Machine-learning estimates, not calculations

| compound | system | functional | result |
|---|---|---|---|
| monoclinic HfO2 | one Ni atom in an interstitial position as a nearest neighbour of Sn at a site normally held by Hf | estimated HSE06 | binding energy of the +3 complex 0.14 eV |
| 4H-SiC | In on Si's site next to S on C's site | ML-estimated HSE06 | complex binding energy for total charge 0 0.84 eV |